Machine-learning estimates:

* Pt5ZnSi (P4/mmm), (111) surface: ML-r²SCAN specific surface energy 1.8 J m-2
* NaGa(CO3)2(0001) (R-3): ML-r2SCAN+rVV10 specific surface energy 0.7 J m-2
* AcAl3(211) (Pm-3m): ML-GGA-PBEsol specific surface energy 0.8 J m-2
* Ti15O14N7 (R3), (10-14) surface: ML-r²SCAN specific surface energy 1.2 J m-2
* CaNi3Ga4(102) (P4/mmm): ML-r²SCAN specific surface energy 1.2 J m-2
* Ca2Rh2In(31-4) (C2/c): ML-r²SCAN specific surface energy 1.0 J m-2
* SrSm2FeTe5(102) (I4/mcm): ML-r²SCAN specific surface energy 0.4 J m-2
* C12V4P12BrF31(1-10) (P1): ML-r2SCAN+rVV10 specific surface energy 0.1 J m-2
* Sc3BiS6 (Ia-3), (111) surface: ML-r²SCAN specific surface energy 0.5 J m-2
* Y2InSe (P63/mmc), (10-13) surface: ML-r2SCAN+rVV10 specific surface energy 1.0 J m-2
* Pt5Sn2O12 (P21/m), (100) surface: ML-r2SCAN+U+rVV10 specific surface energy 0.6 J m-2
* BaAgScTe3 (Cmcm), (131) surface: ML-r2SCAN+rVV10 specific surface energy 0.5 J m-2